A fitted model's guesses for possibly hypothetical materials (not first-principles results)

When In0.0625Al0.875Ga0.0625N/Al0.3125Ga0.6875N on GaN(0001) is calculated with ML-HSE06 + spin-orbit coupling (remark: this method failed a lab check), the hole barrier from the first layer into the second is -0.29 eV.
When NaZr2Cl6F2 (space group Immm) is calculated with ML-r2SCAN+rVV10, the electron effective mass is 3.9 m_e.
We ran ML-r2SCAN+rVV10 with HSE06 band edges on monolayer SnS on Ir(111) (remark: this method failed a lab check) and found that its electron barrier is 0.96 eV.
We ran ML-r2SCAN meta-GGA on Bi2Co3S2 (space group I2_13, cubic) and found that its resistivity at 300 K is 67 μΩ cm.
We ran ML-r2SCAN meta-GGA on the Co2Si–AlGaN2(10-10) interface and found that its interface energy is 2.37 J/m².
When V6PdSi (space group P312) is calculated with ML-r2SCAN meta-GGA, the bulk modulus is 197 GPa.
We ran ML-r2SCAN+rVV10 on Pm-3m LaPd3(110)/P4/mbm Nb3B2(100) (remark: this method failed a lab check) and found that its work of separation is 4.10 J/m².
We ran ML-r2SCAN+U on Al2CoS4 (space group Imma, orthorhombic) and found that its bulk modulus is 95 GPa.
When the I4/mmm Na2HgO2(001)/P-3m1 Ho2O2Se(0001) heterointerface is calculated with ML-r2SCAN+rVV10 with HSE06 band edges (remark: 4f levels left out), the valence offset (film less substrate) is -1.45 eV.
We ran ML-r2SCAN+rVV10 on glassy AlSbSeS (atomic ratio Al:Sb:Se:S = 25:20:24:31) (remark: a learned potential made the glass) and found that its formation energy is -0.71 eV/atom.
When the NbCo2–3C-SiC(110) interface is calculated with ML-r2SCAN with HSE06 band edges (remark: this method failed a lab check), the electron barrier is 0.53 eV.
We ran ML-r2SCAN+rVV10 with HSE06 band edges on As_i in AlAsTe (space group Pca2_1, orthorhombic) (remark: further charges may be stable) and found that its transition level above valence band (0/-1) is 0.61 eV.
We ran ML-r2SCAN meta-GGA on a crystalline Hf3MoN4/amorphous HfO2 gate stack (remark: a learned potential made the glass) and found that its unrelaxed work of separation is 2.45 J/m².
We ran ML-HSE06 + spin-orbit coupling on Zn0.3125Mg0.6875S/In0.3125Al0.5Ga0.1875P on ZnS0.9375Te0.0625(001) (remark: this method failed a lab check) and found that its hole barrier from the first layer into the second is -1.64 eV.
We ran ML-r2SCAN+rVV10 on CdNa2F4 (space group I4/mmm, tetragonal) and found that its bulk modulus is 58 GPa.
When Mn_Ti in TiO2 (titanium dioxide) (space group P-3m1, trigonal) is calculated with ML-HSE06 hybrid DFT (remark: further charges may be stable), the transition level above valence band (+1/0) is 0.79 eV.